RbYSe2 in P63/mmc, interstitial Se, in the growth that favours it most by ML-r²SCAN+rVV10 with HSE06 band edges (remark: further charges may be stable) -> defect formation energy at mid-gap 1.56 eV
a-Zr-La-Y-O (cation ratio Zr:La:Y = 47:33:20) by ML-r²SCAN+rVV10 (remark: a learned potential made the glass) -> volumetric mass density 5.69 g cm⁻³
a-Si₂₈.₅Sc₁₀.₅O₃₇.₂N₂₃.₈ by ML-r2SCAN meta-GGA (remark: a learned potential made the glass) -> estimated energy gap including band tails 3.10 eV
a-Sr-Mg-Ti-O (cation ratio Sr:Mg:Ti = 68:18:14) by ML-r²SCAN+rVV10 (remark: a learned potential made the glass) -> volumetric mass density 4.19 g cm⁻³
amorphous Hf87Zr8Si5 oxynitride with 18% N by ML-r²SCAN+rVV10 (remark: a learned potential made the glass) -> Young's modulus E 154 GPa
trigonal Mg₄Zn₃CdS₈ in P3̄1m by ML-r2SCAN meta-GGA -> static dielectric constant κ 15.3
rock-salt LiF(100)/γ-Bi₂MoO₆(110) stack by ML-r²SCAN+rVV10 (remark: this method failed a lab check) -> work of separation (WoS) 0.34 J/m^2
Au(001) deposited on SnO(001) (litharge type) by ML-r²SCAN+rVV10 (remark: this method failed a lab check) -> interfacial cleavage energy 1.24 J/m^2
tetragonal Sr₂In₅Sn₂Pd₅ in P4/mmm by ML-r2SCAN meta-GGA -> plasma frequency ωp 4.81 eV
Ag3Sn2Ge3P6 in I-43m, interstitial H by an ML model of the study of a defect (r²SCAN, against HSE06's band edges) (remark: further charges may be stable) -> ΔHf of the defect at EF = E_VBM + Eg/2 in its most favorable growth limit 1.62 eV
Pu2O2(CN2) in P-3m1 by ML-HSE06 hybrid DFT (remark: without LO-TO splitting) -> maximum zone-center phonon frequency (no LO-TO splitting) 2113 cm⁻¹
a-Np₀.₇Si₀.₃O₁.₇₁N₀.₄₃ gate dielectric on GaN by ML-r²SCAN with hybrid band edges (remark: a learned potential made the glass; this method failed a lab check) -> conduction band offset (barrier for electrons) 1.25 eV
orthorhombic Nb₂TeS₃ in Imm2 by ML-r²SCAN+rVV10 -> plasma frequency ωp 2.07 eV
cubic TiNbMoRh in F4̄3m by ML-r2SCAN meta-GGA -> modulus of elasticity in shear 97 GPa
orthorhombic Ba₅Ca₃Al₄Sb₃Pt₆ in Fmm2 by ML-r2SCAN meta-GGA -> formation energy from the elements -1.03 eV/atom
Mg in Im-3m, dilute Pt solute by ML-r2SCAN meta-GGA -> ΔH_sol (elemental solute reference) -1.85 eV